formula  symmetry  case  functional  remark  result
interface of AlGaAs (Al content 12.5%) with InAlAs (In content 31.25%) grown on In$_{0.1875}$Al$_{0.1875}$Ga$_{0.625}$As(110)  -  -  ML-HSE06 with spin–orbit coupling  this method failed a lab check  valence band lineup (Al$_{0.125}$Ga$_{0.875}$As measured from In$_{0.3125}$Al$_{0.6875}$As) 0.26 eV
PdAu$_5$Zn$_6$  Immm, no. 71  (114) face  ML-r2SCAN  -  specific surface energy 0.97 J/m²
ZrScIn  P63/mmc  -  ML-r2SCAN  -  K$_0$ 86 GPa
amorphous In$_{0.68}$Zn$_{0.25}$Ge$_{0.07}$O$_{1.41}$  -  -  ML-r2SCAN+rVV10  a learned potential made the glass  modulus of elasticity 103 GPa
amorphous Dy$_{0.9}$Sr$_{0.1}$O$_{1.45}$/silicon insulator-semiconductor interface  -  -  ML-r2SCAN with hybrid band edges  a learned potential made the glass; this method failed a lab check; 4f levels left out  conduction band lineup (Dy$_{0.9}$Sr$_{0.1}$O$_{1.45}$ measured from Si) 1.44 eV
NaLiY$_5$B$_8$  P3m1, no. 156  -  ML-r2SCAN  -  enthalpy of formation -0.52 eV/atom
GeAs$_2$Se$_4$  R$\bar{3}$m, no. 166  H$_{\mathrm{i}}$  an ML model of the study of a defect (r2SCAN+rVV10, against HSE06's band edges)  further charges may be stable  defect formation energy at mid-gap under the most favorable growth conditions 1.26 eV
CrSeB$_4$  Pmmn, no. 59  -  ML-r2SCAN  -  shear elastic modulus 84 GPa
KYMgTe$_3$  C2/c, no. 15  (011) face, from the bulk band edges  ML-HSE06  -  ionization potential (IP) 4.97 eV
CaGa$_2$O$_4$ (monocalcium gallate)  Imma, no. 74  (211) face, from the bulk band edges  ML-r2SCAN  -  ionization potential (IP) 6.37 eV
P-3m1 CaCd2P2(0001) on P-43m Cu3TaS4(110), fit 3  -  -  ML-r2SCAN+rVV10  this method failed a lab check  ideal work of separation (W$_{sep}$) 0.84 J/m²
Zn9B2N8  P213  -  ML-r2SCAN  -  K$_0$ 139 GPa
CeMo6Se8  R-3  (11-20) surface  ML-r2SCAN+rVV10  -  specific surface energy 0.69 J/m²
C$_{16}$H$_{16}$Cl$_2$N$_2$O$_3$  P$\bar{1}$, no. 2  neutral V$_{\mathrm{H}}$, H-rich  ML-r2SCAN  -  ΔE$_f$ 1.84 eV
YScSe$_3$  Pnma, no. 62  -  ML-r2SCAN, quasi-harmonic to first order  -  mean linear thermal expansion coefficient at room temperature from r2SCAN 11.5 ×10⁻⁶ K⁻¹
Ni$_4$Ir$_4$PtW$_2$  C2/m, no. 12  -  ML-r2SCAN  -  ω$_p$ 3.37 eV